Machine-learning estimates, not calculations

* wurtzite AlN in P63mc, Mn on Al's site next to S on N's site: ML-predicted HSE06 pair binding energy (energy cost of separating the pair) for neutral defects 4.03 eV
* diamond cubic elemental silicon, P–H defect pair (P$_\text{Si}$–H$_\text{i}$): surrogate HSE06 (remark: shallow levels aren't counted) (2+/0) level relative to the valence band maximum 0.08 eV
* wurtzite ZnO in P63mc, Si on Zn's site next to interstitial C: ML-estimated HSE06 pair binding energy (energy cost of separating the pair) for Fermi energy at the valence band edge -1.8 eV
* 4H-carborundum in P6$_{3}$mc, migration of the P interstitial, 2+ charge state: ML-HSE06 migration barrier 1.81 eV
* rhombohedral lanthanum aluminum oxide in R$\bar{3}$c, Re–Li defect pair (Re$_\text{Al}$–Li$_\text{i}$): ML-estimated HSE06 (remark: shallow levels aren't counted) (3+/2+) level relative to the valence band maximum 2.92 eV
* monoclinic HfO2 in P21/c, interstitial Co next to interstitial Li: ML-estimated HSE06 pair binding energy (energy cost of separating the pair) for neutral defects 0.87 eV
* GaN in P63mc, P migration by the interstitial mechanism, wurtzite, charge +1: estimated r²SCAN migration barrier 1.21 eV
* HfZrO4 in Pc, Sb on Hf's site next to Se on O's site, an ordered alloy: ML-estimated HSE06 pair binding energy (energy cost of separating the pair) for (Sb$_\text{Hf}$–Se$_\text{O}$)$^{1-}$ formed from Sb$_\text{Hf}^{1-}$ + Se$_\text{O}^{0}$ 0.54 eV
* baddeleyite (zirconium oxide), Be–Cl defect pair (Be$_\text{Zr}$–Cl$_\text{O}$): ML-HSE06 pair binding energy (energy cost of separating the pair) for Fermi energy at mid-gap 2.25 eV
* CuAu-I ordered In$_{0.5}$Ga$_{0.5}$As in P$\bar{4}$m2, C–Li defect pair (C$_\text{As}$–Li$_\text{Ga}$), alloy with ordered site occupancy: ML-HSE06 pair binding energy (energy cost of separating the pair) for (C$_\text{As}$–Li$_\text{Ga}$)$^{2-}$ formed from C$_\text{As}^{1-}$ + Li$_\text{Ga}^{1-}$ -0.1 eV
* alpha-quartz silicon(IV) oxide, H–Na defect pair (H$_\text{i}$–Na$_\text{i}$): ML-estimated HSE06 pair binding energy (energy cost of separating the pair) for (H$_\text{i}$–Na$_\text{i}$)$^{2+}$ formed from H$_\text{i}^{1+}$ + Na$_\text{i}^{1+}$ -1.13 eV
* hexagonal La2O3 in P-3m1, Ga on O's site next to a vacancy of La: estimated HSE06 pair binding energy (energy cost of separating the pair) for neutral defects 8.18 eV
* diamond (carbon), Cu–Fe defect pair (Cu$_\text{i}$–Fe$_\text{i}$): estimated HSE06 (remark: shallow levels aren't counted) (1+/0) level relative to the valence band maximum 3.21 eV
* zinc-blende gallium monoarsenide in F$\bar{4}$3m, migration of the Si$_\text{As}$–Va$_\text{As}$ pair, 2- charge state: ML-estimated r²SCAN migration barrier 2.68 eV
* diamond-cubic germanium in Fd$\bar{3}$m, Sn–F defect pair (Sn$_\text{Ge}$–F$_\text{i}$): ML-HSE06 (remark: shallow levels aren't counted) (1+/1−) level relative to the valence band maximum 0.12 eV
* cubic dicopper oxide in Pn$\bar{3}$m, vacancy–N defect pair (Va$_\text{Cu}$–N$_\text{i}$): estimated HSE06 pair binding energy (energy cost of separating the pair) for neutral defects 2.46 eV
* tetragonal zirconium(IV) silicate in I4$_{1}$/amd, Fe–Y defect pair (Fe$_\text{Zr}$–Y$_\text{Zr}$): ML-predicted HSE06 (remark: shallow levels aren't counted) (2−/3−) level relative to the valence band maximum 4.77 eV
* alpha-aluminium oxide, Mg–Na defect pair (Mg$_\text{Al}$–Na$_\text{Al}$): ML-predicted HSE06 pair binding energy (energy cost of separating the pair) for neutral defects 0.91 eV
* B1 magnesium monoxide, As–Cl defect pair (As$_\text{Mg}$–Cl$_\text{O}$): ML-estimated HSE06 (remark: shallow levels aren't counted) (1−/2−) level relative to the valence band maximum 6.41 eV
* wurtzite beryllium monoxide, F–Re defect pair (F$_\text{O}$–Re$_\text{Be}$): surrogate HSE06 (remark: shallow levels aren't counted) (2−/3−) level's depth below the conduction band minimum 0.59 eV
* α-SnO in P4/nmm, In on Sn's site next to interstitial Cr: ML-predicted HSE06 pair binding energy (energy cost of separating the pair) for (In$_\text{Sn}$–Cr$_\text{i}$)$^{2+}$ formed from In$_\text{Sn}^{1-}$ + Cr$_\text{i}^{3+}$ 0.96 eV
* GaSb in F-43m, Ge migration by the interstitial mechanism, zinc-blende, charge -2: ML-estimated r²SCAN migration barrier 1.02 eV
* 2H-tungsten(IV) selenide, Nb–Re defect pair (Nb$_\text{W}$–Re$_\text{W}$): estimated HSE06 pair binding energy (energy cost of separating the pair) for neutral defects 1.45 eV
* zinc-blende gallium monophosphide in F$\bar{4}$3m, migration of the N interstitial, neutral charge state: estimated r²SCAN migration barrier 1.36 eV
* bixbyite indium sesquioxide, As–C defect pair (As$_\text{In}$–C$_\text{i}$): ML-estimated HSE06 (remark: shallow levels aren't counted) (4+/2+) level relative to the valence band maximum 1.51 eV
* cubic Y2O3 in Ia-3, Ga on Y's site next to Zn on Y's site: ML-estimated HSE06 (remark: shallow levels aren't counted) (1+/0) level's depth below the conduction band minimum 4.61 eV
* zinc-blende SiGe in F-43m, interstitial Na next to interstitial O, an ordered alloy: ML-HSE06 pair binding energy (energy cost of separating the pair) for neutral defects 0.33 eV
* β-Ga2O3 in C2/m, Nb on Ga's site next to a vacancy of Ga: ML-estimated HSE06 pair binding energy (energy cost of separating the pair) for (Nb$_\text{Ga}$–Va$_\text{Ga}$)$^{2+}$ formed from Nb$_\text{Ga}^{2+}$ + Va$_\text{Ga}^{0}$ 0.82 eV